compound, method, remark, valence band step from K0.5Na0.5Ta0.5Nb0.5O3 to NaNbO3 [eV]
NaNbO3/K0.5Na0.5Ta0.5Nb0.5O3 interface grown on LaScO3(001), an ML model of a dielectric-dependent hybrid + spin-orbit coupling, this method failed a lab check, 0.1